Estimates from a network trained on simulations for materials that may not exist (not first-principles results):

Calculations on O on P's site in BaCaP2 (space group P-62m) (in the growth that favours it most) with ML-r²SCAN+rVV10 with HSE06 band edges (remark: further charges may be stable) yield a formation energy with Fermi level at valence band top (charge +1) of 2.05 eV. With ML-r²SCAN+rVV10, we obtain for Y8GaTe4Ge3 (space group P4/mmm) a transverse sound speed of 2.62 km/s. With ML-r2SCAN, we obtain for tetragonal Sc2RhCuC (space group P4/mmm) a daylight through a 10 nm film of 29.4 %. With ML-r2SCAN, we obtain for orthorhombic Sr2Ni9B3O2 (space group Imm2) a net moment of 0.001 μB per atom. Calculations on monoclinic LaPS4 (space group P21/c) with ML-r²SCAN shifted to the HSE06 gap yield an estimated onset above band gap of 0.236 eV. Calculations on monoclinic Ca2MgSi2O7 (space group C2/c) (at 300 K) with ML-r2SCAN yield a median lifetime (heat carriers) of 1.15 ps. With ML-r2SCAN, we obtain for orthorhombic Ru2NbAl (space group Cmm2) a net moment of 0.000 μB per atom. With ML-r2SCAN, we obtain for monoclinic Mn4AsP3 (space group Pm) a volume of 14.2 Å³ per atom.